| crystal | symmetry | system | theory | remark | result |
|---|---|---|---|---|---|
| Ir₇Fe₇Nb₄Ti₄Ta₄ (202̄5) | #166 | - | ML-r2SCAN | - | γ_surf 2.80 J m-2 |
| Bi₅Mg₄CaNa | #148 | - | ML-r²SCAN+rVV10 | - | G 15.0 GPa |
| amorphous B46Fe32Ge22 | - | - | ML-r2SCAN | a learned potential made the glass; the modulus is about 15% above a fully relaxed glass's | modulus of elasticity 146 GPa |
| Ti₃GaN₂ | #194 | - | ML-r²SCAN, quasi-harmonic to first order | - | r2SCAN-calculated average linear thermal expansivity at T = 300 K 8.0 ppm/°C |
| CsNaBi2S4 | P2/m | - | ML-r²SCAN+rVV10 | - | G 25.1 GPa |
| SnHf₂Pt₃S₁₂ | #12 | - | ML-r²SCAN and r²SCAN+rVV10 | - | ε_s 14.1 |
| Ni₂Zr₂Sc | #156 | - | ML-r2SCAN | - | estimated E_g 0.00 eV |
| CsGeClF₂ | #11 | - | ML-r²SCAN+rVV10 | - | hole effective mass m_p* 1.80 m_e |
| KₓAg₁₋ₓTaO₃ (x = 0.5)/CaₓPb₁₋ₓSnO₃ (x = 0.5) grown on SrTiO₃(001) | - | - | an ML model of a dielectric-dependent hybrid + spin-orbit coupling | this method failed a lab check | valence-band offset (K₀.₅Ag₀.₅TaO₃ minus Ca₀.₅Pb₀.₅SnO₃) -0.64 eV |
| β-(InₓGa₁₋ₓ)₂O₃ (x = 0.125)/β-(AlₓIn₁₋ₓ)₂O₃ (x = 0.75) grown on β-AlGaO₃(010) | - | - | an ML model of a dielectric-dependent hybrid + spin-orbit coupling | this method failed a lab check | valence-band offset (β-In₀.₂₅Ga₁.₇₅O₃ minus β-Al₁.₅In₀.₅O₃) 0.22 eV |
| Zr4Sc2V6Zn3W6 | P3 | - | ML-LDA | - | bulk modulus K 165 GPa |
| Na₄Zn₄TeWO₁₂ | #20 | - | ML-r2SCAN | - | bulk modulus K 100 GPa |
| V4I3Cl | Cmm2 | - | ML-HSE06 | - | estimated E_g 1.86 eV |
| AgTa(PO4)2 | C2/m | - | ML-r2SCAN | without LO-TO splitting | highest Γ-point phonon frequency 1277 cm-1 |
| bcc nickel | - | dilute limit of Pt doping | ML-r2SCAN | - | E_sol relative to the pure solute element -0.09 eV |
| Fe5N | C2/c | neutral N vacancy, N-rich | ML-r2SCAN | - | defect formation enthalpy ΔH_f 0.83 eV |